ML-r²SCAN+rVV10 gives triclinic Mg$_2$Cu$_2$MoSeS$_5$ [P$\bar{1}$, No. 2] a phonon cutoff frequency of 452 1/cm.